# Machine-learning estimates for real and hypothetical materials

Rb10SbAsS8Cl4 (Imm2) by ML-HSEsol => predicted electronic band gap 3.10 eV
Bi2Si3O9 (P63/m), S on Bi's site by ML-r2SCAN with HSE06 band edges (remark: further charges may be stable) => trap level Et − Ev (0/+) 2.22 eV
KCaGd2Si3O5F2Cl4 (Cm) by ML-hybrid DFT (HSE06) => predicted electronic band gap 1.97 eV
Mo3Mg/HfSiO4 interface by ML-DFT (r2SCAN) (remark: a learned potential made the glass; this method failed a lab check) => effective metal work function 3.78 eV
Zn2In2S5 (I213), S monovacancy, Δμ at the growth limit of lowest defect ΔHf by ML-r2SCAN with HSE06 band edges (remark: further charges may be stable) => formation energy with the Fermi level at midgap 0.66 eV
RbSb2 (C2/m), Nb substituting for Sb by ML-hybrid DFT (HSE06) (remark: further charges may be stable) => trap level Et − Ev (-/0) 0.69 eV
BaAg2Bi2(102) surface (P4/nmm) by ML-r2SCAN+rVV10 => surface energy 0.65 J m⁻²
TaN(11-20) (P-6m2) on top of trirutile ZnSb2O6(101) by ML-r2SCAN+rVV10 (remark: this method failed a lab check) => separation work 3.73 J m⁻²
PrZr2Co3Ni3Ge3 (Pmm2) by ML-DFT (r2SCAN) => formation energy -0.49 eV/atom
single-layer PdS2/Ir(100) interface by ML-r2SCAN+rVV10 with HSE06 band edges (remark: this method failed a lab check) => electron Schottky barrier 0.75 eV
As2SiO3 (Cc), Si interstitial by ML-hybrid DFT (HSE06) (remark: further charges may be stable) => trap level Et − Ev (-/0) 1.86 eV
F-43m ZnTe(110) on R-3 MgPSe3(0001) by ML-r2SCAN+rVV10 (remark: this method failed a lab check) => separation work 0.20 J m⁻²